This document contains no calculations or measurements, only machine-learned estimates of what each named method would give. Some random noise has been added.

In the case of molybdenum at an interstitial site at the interface that Si (100) forms with WSi₂ (remark: an idealized interface), the segregation energy from ML-estimated r²SCAN is -2.54 eV.
Checked the ML-estimated HSE binding energy of the complex (> 0 is attractive) for neutral pair from neutral constituents for Se on Si's site next to interstitial Cl in diamond cubic Si (Fd-3m) and got 1.6 eV.
If ML-estimated HSE is used for an extra nitrogen atom between lattice sites bound to a vacancy whose nearest neighbours include three Sb in diamond-cubic Ge (Fd-3m), the resulting capture energy (drop in energy on adding one neutral interstitial to the neutral cluster) is 1.7 eV.
The table lists the ML-estimated r²SCAN separation energy per unit area (after relaxation, impurity kept on the side that minimizes the energy) for the Cu (001)/MoSi₂ (001) (molybdenum disilicide type) interface with 0.62 ML of carbon (remark: not checked against measurements) as about 1.3 J/m2.
Note that the ML-estimated HSE binding energy (positive if they attract) (between neutral defects) for an Ag interstitial defect next to O-site Se in theta-aluminium oxide is about -0.6 eV.
The ML-estimated HSE binding energy (neutral pair relative to its separate neutral parts, positive if bound) for an extra sulfur atom on the monolayer immediately neighbouring the B_Te substitutional defect in ML MoTe₂ is 2.8 eV.
The ML-estimated r²SCAN dopant segregation energy (positive if the dopant prefers the semiconductor interior to every interface site) for the carbon-on-Si substitution at the interface of Nb₆C₅ on Si (111) (remark: an idealized interface) is about -1.5 eV.
The ML-estimated HSE number for the binding energy (energy released on pairing) for neutral pair from neutral constituents of F_{i}–Ag_{i} in Si is 0.69 eV.
Entry for the Cu (111)/ZrC (001) (rock salt type) boundary decorated with phosphorus at 0.42 monolayer coverage (remark: not checked against measurements): ML-estimated r²SCAN interfacial work of separation = about 1.5 J/m2.
With the ML-estimated r²SCAN+rVV10 functional, the relaxed separation work for the interface between CuAu (101) and SiC (101̄0) (4H structure) containing hydrogen at 3/4 monolayer coverage (remark: this method failed its lab check) works out to 0.3 J/m2.
Method: ML-estimated HSE; property: interstitial detachment energy (cost of moving the added interstitial far from the cluster, all species neutral); structure: an extra niobium atom between lattice sites attached to a vacancy decorated with four Sb on adjacent substitutional sites in germanium; value: 1.5 eV.
Here the interfacial work of separation for TaSi₂ (0001) (C40 type) covered first with an amount of sulfur equivalent to 0.15 ML and then with Cu (111) (remark: this method has passed no lab check, and failed one on pairs that react) is given by ML-estimated r²SCAN+rVV10 as 2.3 J/m2.
Our ML-estimated HSE estimate of the pair binding energy (positive = bound) for neutral defects for La at the Sn position complexed with the F interstitial in rutile SnO<sub>2</sub> (#136) is 0.96 eV.
With the ML-estimated HSE functional, the interstitial trapping energy for diamond cubic Si (Fd-3m) containing an extra zinc atom between lattice sites attached to the dopant-decorated vacancy P2V (remark: all defects neutral) works out to 4.98 eV.
